According to ML-r2SCAN meta-GGA, Ba2Ca(AlO3)2 [C2/m, #12] has an isotropic average of the lattice thermal conductivity tensor at 300 K without isotopic disorder (phonon Boltzmann equation, r2SCAN meta-GGA) of 3.4 W/m-K.
At the ML-r2SCAN+rVV10 level, amorphous Pt41Zr39Lu20 oxide (remark: a learned potential made the glass) shows a density of 7.44 g/cm3.
According to ML-r2SCAN+rVV10, AgMg2GaSe4 [Pmn2_1, #31] has an electron effective mass m* of 0.193 mₑ.
According to ML-r2SCAN with HSE06 band edges, Be on B's site in B16Se15S [Cm] (remark: further charges may be stable) has a (0/1−) defect level above the top of the valence band of 0.48 eV.
According to ML-r2SCAN+rVV10, Cs2ZrCl5F [I4mm] has an electron effective mass m* of 2.72 mₑ.
At the ML-r2SCAN meta-GGA level, CaMg3O4 (100) [Pmmm, #47] (from the bulk band edges) shows an ionisation energy of 4.70 eV.
At the ML-r2SCAN+rVV10 level, CuZn(110) on LaAlO3(10−10) (rhombohedral perovskite structure) (remark: this method failed a lab check) shows an interfacial work of separation of 0.81 J/m^2.
At the ML-r2SCAN meta-GGA level, the (100) surface of Fr3Rb9I4O4 [P21/c] (from the bulk band edges) shows an ionisation energy of 2.32 eV.
According to ML-r2SCAN+rVV10, SnO2(100) [P4_2/mnm] on HfO2(011) [Pbca] (remark: this method failed a lab check) has an interfacial work of separation of 1.58 J/m^2.
According to ML-r2SCAN+rVV10, HgBeSn2P4 [I-42m, #121] has a predicted band gap of 0.67 eV.
At the ML-r2SCAN meta-GGA level, ZrW22C6 (111) [Fm-3m, #225] shows a r2SCAN-calculated adsorption energy E_ads for H2O of -0.97 eV.
At the ML-r2SCAN+U+rVV10 level, V3(BO3)2 [Pnnm] shows a modulus of rigidity of 74 GPa.
According to ML-r2SCAN+U, calcium sodium phosphate [Pnma, #62] (remark: without LO-TO splitting) has an ω_max(Γ) of 1115 cm⁻¹.
At the ML-HSE06 on a learned potential's paths level, C migration by the vacancy mechanism in CGdO3 [Pnma] (charge: 3, path: the easiest) shows an E_mig of 1.79 eV.
At the ML-r2SCAN+rVV10 level, non-crystalline Si23.1B18.2O29.4N29.4 (remark: a learned potential made the glass) shows a density of 2.35 g/cm3.
At the ML-r2SCAN meta-GGA level, the (001) surface of TiRu4Si3 [I4/mcm] shows a workfunction of 4.22 eV.
At the ML-DFT (PBEsol) level, neutral V_C in Tm2AlC [P6_3/mmc, #194] (μ_C at the C-rich limit) shows an energy of formation of 1.15 eV.
At the ML-r2SCAN meta-GGA level, Y2RuGe [P4/mmm, #123] shows a plasma frequency of 4.59 eV.
According to ML-HSE06 hybrid DFT, Ca on K's site in K3OI [Pm-3m] (remark: further charges may be stable) has a (1+/0) defect level above the top of the valence band of 2.22 eV.
According to ML-r2SCAN meta-GGA, OsC3O3F2 [P31] (at 300 K) has a κL (isotopically pure) of 1.10 W/m-K.
According to ML-r2SCAN meta-GGA, non-crystalline silicon-tellurium-sulfur (5 at.% Si, 72 at.% Te and 23 at.% S) (remark: a learned potential made the glass) has an εs of 29.0.
At the ML-HSE06 hybrid DFT level, Cs3OI [P63/mmc] shows a predicted band gap of 2.66 eV.
At the ML-PBEsol+U level, yttrium ruthenate [Amm2, #38] (remark: without LO-TO splitting) shows an ω_max(Γ) of 714 cm⁻¹.
At the ML model of a dielectric-dependent hybrid + spin-orbit coupling level, the PbTiO3–BaTi0.75Sn0.25O3 heterointerface, pseudomorphic on Ba0.5Sr0.5ZrO3(001) (remark: this method failed a lab check) shows an electron barrier from the first layer into the second layer of 0.07 eV.
According to ML-HSE06 hybrid DFT, Ca on K's site in K2LiAlH6 [R-3m] (remark: further charges may be stable) has a (1+/0) defect level above the top of the valence band of 3.60 eV.
According to ML-HSE06 + spin-orbit coupling, the ZnTe–Mg0.625Hg0.375S heterointerface, pseudomorphic on InSb(001) (remark: this method failed a lab check) has an electron barrier from the first layer into the second layer of -1.01 eV.
At the ML-r2SCAN+rVV10 with HSE06 band edges level, Pt3Ge(211) [I4/mcm] on MgGeAs2(110) [I-42d] (remark: this method failed a lab check) shows an electron Schottky barrier of 0.77 eV.
According to ML-r2SCAN meta-GGA, the Ir3Sc–a-HfO2 interface, interfacial oxygen 4.5 nm⁻² (remark: a learned potential made the glass; this method failed a lab check) has a gate electrode EWF of 4.61 eV.
At the ML-r2SCAN+rVV10 with HSE06 band edges level, Pt3Sn(111) on NaTaO3(001) (orthorhombic perovskite structure) shows an electron Schottky barrier of 0.65 eV.
At the ML-r2SCAN+rVV10 level, the (101) surface of PO2H [P212121] shows an ionisation energy of 7.45 eV.
According to ML-GW (G0W0 from r2SCAN), Ca4SbAsO [I4mm, #107] has a predicted band gap of 2.37 eV.
According to ML-rev-vdW-DF2, MgCr3Te6 [P-31m, #162] has a formation enthalpy of -0.20 eV per atom.